Machine-learning estimates, not calculations

- half-Heusler NdPdBi(100) covered by tetragonal Mo2N(001): ML-predicted r²SCAN+rVV10 (remark: this method failed a lab check: work of separation) work of separation 2.11 J/m²
- body-centered cubic V(110) covered by cubic HfRu(110): ML-predicted r²SCAN+rVV10 work of separation 4.71 J/m²
- cubic CrN(100) covered by NaCl-type TbAs(100): ML-predicted r²SCAN+rVV10 (remark: this method failed a lab check: work of separation) work of separation 1.16 J/m²
- orthorhombic FeP2(010) covered by CrSi2-type NbGe2(10-10): ML-predicted r²SCAN+rVV10 (remark: this method failed a lab check: work of separation) work of separation 2.67 J/m²
- Im-3m Na(110) on P21/c SrBiO3(010): ML-predicted r²SCAN+rVV10 (remark: this method failed a lab check: work of separation) work of separation 1.91 J/m²
- tetragonal ZnSiAs2(100) covered by cubic AlP(100): ML-predicted r²SCAN+rVV10 work of separation 1.83 J/m²
- tetragonal Cu2ZnGeS4(110) covered by β-Co(111): ML-predicted r²SCAN+rVV10 (remark: this method failed a lab check: work of separation) work of separation 1.34 J/m²
- hexagonal LiO(0001) covered by rhombohedral Sr3P2O8(0001): ML-predicted r²SCAN+rVV10 work of separation 1.43 J/m²
- Ca(001)/MoN(10−11) (δ-MoN structure) interface: ML-predicted r²SCAN+rVV10 (remark: this method has passed no lab check, and failed one on pairs that react) work of separation 2.7 J/m²
- P21/c Pd7Se2(10-1) on C2221 Y3TaO7(010): ML-predicted r²SCAN+rVV10 (remark: this method failed a lab check: work of separation) work of separation 1.09 J/m²
- C2/m TaAs2(20-1) on Pm-3m FeCo(110): ML-predicted r²SCAN+rVV10 work of separation 3.15 J/m²
- cubic Cu3TaS4(100) covered by cubic CaS(100): ML-predicted r²SCAN+rVV10 work of separation 0.9 J/m²
- rhombohedral GeTe(11-20) covered by cubic MgTe2(100): ML-predicted r²SCAN+rVV10 work of separation 0.33 J/m²
- I4/mcm Ta2Si(112) on R-3m B(10-11): ML-predicted r²SCAN+rVV10 (remark: this method failed a lab check: work of separation) work of separation 4.75 J/m²
- matlockite-type BaHCl(001) covered by hexagonal BN(0001): ML-predicted r²SCAN+rVV10 work of separation 0.25 J/m²
- hexagonal AlN(11-20) covered by monoclinic Pt3Si(11-1): ML-predicted r²SCAN+rVV10 (remark: this method failed a lab check: work of separation) work of separation 2.57 J/m²